Surrogate-model predictions for known or invented materials.

Q: What does ML-DFT (r2SCAN) give for tetragonal BaSr2Si6Au18 (space group P4/mmm, no. 123)?
A: The bulk modulus −V(∂P/∂V) is 98 GPa.

Task: estimate the ML-DFT (r2SCAN) result for cubic CdMnCr4S8 (cadmium manganese chromium sulfide) (space group F-43m, no. 216) (at 300 K).
Answer: lattice thermal diffusivity (D_lat) 6.7 mm²/s

Q: What does ML-DFT (r2SCAN) give for orthorhombic La4CaIn3 intermetallic (space group Pmmm, no. 47)?
A: The D(EF) is 0.81 per eV per atom.

Q: What does ML-DFT (r2SCAN) give for tetragonal Hf2Ti2Al8Zn5Ni8 (space group I4/mmm, no. 139)?
A: The elastic stiffness C66 is 83.0 GPa.

Q: What does ML-DFT (r2SCAN) give for orthorhombic Co2GaB (cobalt gallium boride) (space group Cmcm, no. 63)?
A: The figure of merit ρλ along the optimal transport axis is 11.9 ×10⁻¹⁶ Ω m².

Q: What does ML-r²SCAN+rVV10 give for orthorhombic Na2Li2CdCl6 (sodium lithium cadmium chloride) (space group Imm2, no. 44) (at 300 K)?
A: The mode-heat-capacity-weighted average anharmonic linewidth as a percentage of frequency is 7.90.

Q: What does ML-hybrid DFT (HSE06) give for a La_Ca center in orthorhombic SrCaZnP2 (strontium calcium zinc phosphide) (space group Cmc2_1, no. 36) (remark: further charges may be stable)?
A: The (+1/0) charge transition level below the CBM is 0.04 eV.

Q: What does ML-DFT (r2SCAN) give for tetragonal La2Zn4In3Ge (lanthanum zinc indium germanide) (space group P-4m2, no. 115)?
A: The reflectance (λ = 633 nm) is 59.4 %.